non-crystalline Si19.8La10.8Sr6.7O62.6 was studied in ML-r2SCAN (remark: a learned potential made the glass), where its static dielectric constant equals 11.5.
PbVO4H (space group P-1, #2) was studied in ML-HSE06, where its estimated band gap equals 3.90 eV.
PdTlCsBr4 (space group Pmmm, #47) was studied in ML-r2SCAN+rVV10, where its mean electron mass equals 0.87 electron masses.
A vacancy on the O sublattice (V(O)) in GaInLa2O6 (space group P2_1/c, #14) was studied in ML-DD-RSH-CAM (remark: further charges may be stable), where its transition level above valence band (+1/0) equals 3.80 eV.
Within ML-r2SCAN, Al2Pd2Mg (space group P4/mbm, #127) is found to have a plasma frequency of 5.24 eV.
Within ML-r2SCAN, non-crystalline ZrSi (atomic ratio Zr:Si = 49:51) (remark: a learned potential made the glass) is found to have a formation energy of -0.64 eV/atom.
CdP2(010) [Pna2_1] contacted by Ir(100) [Fm-3m], fit 3 was studied in ML-r2SCAN+rVV10 with HSE06 band edges (remark: this method failed a lab check), where its electron barrier equals 1.23 eV.
A neutral vacancy on the Pt sublattice (V(Pt)) in Pt4Sn2Al2TiHf3 (space group I-42d, #122) (platinum chemical potential at its upper limit) was studied in ML-r2SCAN, where its defect formation energy equals 4.08 eV.
Within ML-HSE06, the (001) surface of ZrTiO4 (space group I41/a) (from the bulk band edges) is found to have an ionization potential of 8.64 eV.
C9H4Br3N (space group P2_1/c, #14) was studied in ML-r2SCAN (remark: without LO-TO splitting), where its top optical phonon equals 3025 cm⁻¹.
Within ML-r2SCAN, Co24Fe7Ta (space group Pm-3m, #221) is found to have a plasma frequency of 4.47 eV.
non-crystalline In38.1W1.2O60.7 was studied in ML-r2SCAN with HSE06's shift (remark: a learned potential made the glass; this method failed a lab check), where its estimated Tauc gap equals 2.18 eV.
Within ML-LDA, a neutral Al vacancy in HfRh4Al3 (space group I4/mmm) (Al-rich) is found to have a defect formation energy of 2.39 eV.
Ni with Cd in solid solution (700 K) was studied in ML-r2SCAN, where its free energy of segregation to grain boundaries equals -0.72 eV.
Within ML-r2SCAN+rVV10, amorphous Si48Hf30Y22 oxide (remark: a learned potential made the glass) is found to have a density of 5.05 g/cm³.
Within ML-r2SCAN with HSE06 band edges, diamond(110) with a PdSn3 overlayer (remark: this method failed a lab check) is found to have an electron barrier of 4.15 eV.
Sb2Te3 monolayer on a Re(0001) electrode was studied in ML-r2SCAN+rVV10 with HSE06 band edges (remark: this method failed a lab check), where its electron barrier equals -0.36 eV.
O-terminated diamond(001) with a V2H overlayer was studied in ML-r2SCAN, where its interface energy equals -4.68 J/m².
Bi2Te3 monolayer on a W(110) electrode was studied in ML-r2SCAN+rVV10, where its unrelaxed work of separation equals 3.25 J/m².
ZrTeO (space group F222) was studied in ML-r2SCAN, where its hole mass equals 0.47 m_e.
Within ML-r2SCAN, the In2AsSe (110) surface (space group P4/mmm, #123) is found to have a surface energy of 0.33 J/m².
a La2O3(0001) [P-3m1]/BeSiN2(010) [Pna2_1] junction was studied in ML-r2SCAN+rVV10 (remark: this method failed a lab check), where its work of separation equals 2.20 J/m².
Within ML-r2SCAN with hybrid band edges, a film of Ba0.9Al0.1O1.05 on 3C-SiC (remark: a learned potential made the glass; this method failed a lab check) is found to have an electron barrier of 1.72 eV.
Within ML-r2SCAN, one lanthanum and one iridium atom with their lattice sites swapped in Ir2La3Si3 (space group Cmcm, #63) (charge: 0) is found to have an energy to exchange two nearby atoms of 3.48 eV.
Within ML-r2SCAN, amorphous SiO2/HfO2 with a mixed-oxide dipole layer (50% Al, 50% Sc, 3.6×10¹⁴ cations/cm²) (remark: a learned potential made the glass; this method failed a lab check; the HfO2 is largely crystalline) is found to have a threshold shift of -0.018 V.
SrMgS2 (space group Pnma) was studied in ML-r2SCAN+rVV10, where its bulk modulus equals 53 GPa.
Within ML-r2SCAN, Ir and Fe on each other's sites in Fe3Ir (space group Pm-3n) (charge: 0) is found to have an energy to exchange two nearby atoms of 0.41 eV.
non-crystalline GeTeS (atomic ratio Ge:Te:S = 23:44:33) was studied in ML-r2SCAN (remark: a learned potential made the glass), where its static dielectric constant equals 14.8.
Ga4PtY (space group Cmcm, #63) was studied in ML-r2SCAN, where its estimated band gap equals 0.00 eV.
non-crystalline GeSeS (atomic ratio Ge:Se:S = 50:34:16) was studied in ML-r2SCAN+rVV10 (remark: a learned potential made the glass), where its formation energy equals -0.12 eV/atom.
Within ML-r2SCAN, the AgNaCsCl3 (101) surface (space group P2_1/m, #11) is found to have a surface energy of 0.19 J/m².
P-3m1 ZrS2(0001) on R-3m SrUO4(01-12) was studied in ML-r2SCAN+rVV10 with HSE06 band edges, where its valence offset (film less substrate) equals 0.16 eV.